formula  symmetry  method  bulk modulus K [GPa]
Na2SrHgSb2  No. 26  ML-r²SCAN+rVV10  33.0
SrZn3O4  No. 166  ML-r2SCAN meta-GGA  140
Ni2RhPt  No. 123  ML-r2SCAN meta-GGA  229
Ce2VCuH2RuC2  No. 164  ML-r2SCAN meta-GGA  131
Ca3Hf5Be2N10  No. 2  ML-r2SCAN meta-GGA  184
Ga5RuO4  No. 10  ML-r2SCAN meta-GGA  130
Hf2BeSi  No. 11  ML-r2SCAN meta-GGA  148
NaGaSi2O6  Pbcn  ML-r²SCAN+rVV10  129
Ba3InSe4Br  No. 140  ML-r²SCAN+rVV10  37.6
HfZn22  No. 227  ML-r2SCAN meta-GGA  100
Bi3InTe6  No. 11  ML-r²SCAN+rVV10  27.9
Na2AcY2AgF12  No. 63  ML-r2SCAN meta-GGA  70
CoIrBi3  No. 65  ML-r²SCAN+rVV10  46.5
Al5Cr5Fe4Ge6  No. 166  ML-r2SCAN meta-GGA  113
NbV3Te2  No. 14  ML-r2SCAN meta-GGA  50.6
Ca2Pd4Zn5  No. 69  ML-r2SCAN meta-GGA  87
As3PPd6Pt2  C2  ML-r2SCAN meta-GGA  155
YMnNbAl  P4/nmm  ML-r2SCAN meta-GGA  82
Zr2Ge3Bi2C4  No. 166  ML-r²SCAN+rVV10  74
Sr3ScInSb4  No. 31  ML-r2SCAN meta-GGA  35.4
Pb2Ge2Se6  No. 14  ML-r²SCAN+rVV10  25.1
TlPr4Te3  No. 139  ML-r²SCAN+rVV10  60
BaFe3Si2  No. 194  ML-r2SCAN meta-GGA  83
Nd2Mn10Cu3TeO24  P4/mmm  ML-r2SCAN meta-GGA  196